According to ML-r2SCAN+rVV10 with HSE06 band edges, Os (0001) in contact with baryte-type BaSO4 (001) has a Schottky barrier height for electrons of 4.29 eV.

According to ML-r2SCAN+rVV10 with HSE06 band edges, Sn (100) in contact with trigonal boria-type B2O3 (01−11) has a Schottky barrier height for electrons of 3.02 eV.

At the ML-r2SCAN+rVV10 with HSE06 band edges level, AgMg (110) in contact with scheelite-type HfGeO4 (112) shows a Schottky barrier height for electrons of 2.29 eV.

At the ML-r2SCAN+rVV10 with HSE06 band edges level, Pt (111) in contact with A-type sesquioxide-type La2O3 (0001) shows a Schottky barrier height for electrons of 3.19 eV.